Within ML-r2SCAN+rVV10, orthorhombic perovskite BaTiO3(010) on top of YB6(111) (remark: this method failed a lab check) is found to have a work of separation (WoS) of 1.50 J/m2.
Within ML-r2SCAN+rVV10, MgF2(110) on top of Cu2CdGeTe4(001) (remark: this method failed a lab check) is found to have a work of separation (WoS) of 0.26 J/m2.
BaF2(111) on top of TiSi2(010) [Fddd], fit 2 was studied in ML-r2SCAN+rVV10 (remark: this method failed a lab check), where its work of separation (WoS) equals 0.85 J/m2.
TaRuSb(100) on top of LuNiSb(100) was studied in ML-r2SCAN+rVV10 (remark: this method failed a lab check), where its work of separation (WoS) equals 2.91 J/m2.
Within ML-r2SCAN+rVV10, Cu2O(110) on top of RbYS2(10-14) (remark: this method failed a lab check) is found to have a work of separation (WoS) of 1.37 J/m2.
Within ML-r2SCAN+rVV10, cubic GeTe(100) on top of BaMg2Sb2(0001) (remark: this method failed a lab check) is found to have a work of separation (WoS) of 0.68 J/m2.
Cu3PSe4(010) on top of Ni3B(010) was studied in ML-r2SCAN+rVV10 (remark: this method failed a lab check), where its work of separation (WoS) equals 2.75 J/m2.
Within ML-r2SCAN+rVV10, Cu(111) on top of Li3PO4(100) (remark: this method failed a lab check) is found to have a work of separation (WoS) of 0.53 J/m2.
F-43m ZnTe(111)B on Pnma GeS(100) was studied in ML-r2SCAN+rVV10 (remark: this method failed a lab check), where its work of separation (WoS) equals 0.42 J/m2.
VFeSb(110) on top of SrF2(111) was studied in ML-r2SCAN+rVV10 (remark: this method failed a lab check), where its work of separation (WoS) equals 0.68 J/m2.
Within ML-r2SCAN+rVV10, YB12(100) on top of cubic ZrO2(111), fit 2 (remark: this method failed a lab check) is found to have a work of separation (WoS) of 1.78 J/m2.
Within ML-r2SCAN+rVV10, P21/m TiS3(10-1) on P-4m2 Ga2AsP(100) [zincblende (110)] (remark: this method failed a lab check) is found to have a work of separation (WoS) of 0.48 J/m2.
Within ML-r2SCAN+rVV10, SrBi2Ta2O9(100) on top of cubic SrZrO3(110) (remark: this method failed a lab check) is found to have a work of separation (WoS) of 2.18 J/m2.
Within ML-r2SCAN+rVV10, InGaO3(11-20) on top of ZnO(11-20) (remark: this method failed a lab check) is found to have a work of separation (WoS) of 1.76 J/m2.
Immm CsS(101) on C2/c SrGeO3(10-1) was studied in ML-r2SCAN+rVV10 (remark: this method failed a lab check), where its work of separation (WoS) equals 0.46 J/m2.
Im-3m Li(100) on Pmc21 AlInN2(010) [wurtzite (10-10)] was studied in ML-r2SCAN+rVV10 (remark: this method failed a lab check), where its work of separation (WoS) equals 2.24 J/m2.
Within ML-r2SCAN+rVV10, CuAl2(110) on top of SrYb2Bi2(0001) [P-3m1], fit 3 (remark: this method failed a lab check) is found to have a work of separation (WoS) of 1.44 J/m2.
NiSi3P4(100) on top of rhombohedral Ga2O3(01-12) was studied in ML-r2SCAN+rVV10 (remark: this method failed a lab check), where its work of separation (WoS) equals 1.46 J/m2.
Within ML-r2SCAN+rVV10, R-3m Sb2Te2Se(0001) on P6/mmm BaAg5(0001) (remark: this method failed a lab check) is found to have a work of separation (WoS) of 0.90 J/m2.
Ca2Pt3O8(0001) on top of GeS(100) was studied in ML-r2SCAN+rVV10 (remark: this method failed a lab check), where its work of separation (WoS) equals 0.60 J/m2.
Fe(110) on top of Cu3TaSe4(110) was studied in ML-r2SCAN+rVV10 (remark: this method failed a lab check), where its work of separation (WoS) equals 1.81 J/m2.
SrGa4O7(100) on top of InS(010) was studied in ML-r2SCAN+rVV10 (remark: this method failed a lab check), where its work of separation (WoS) equals 1.58 J/m2.
LiBr(100) on top of Pt(111), fit 2 was studied in ML-r2SCAN+rVV10 (remark: this method failed a lab check), where its work of separation (WoS) equals 0.83 J/m2.
Im-3m V(100) on R-3 Y6WO12(11-20) was studied in ML-r2SCAN+rVV10 (remark: this method failed a lab check), where its work of separation (WoS) equals 1.67 J/m2.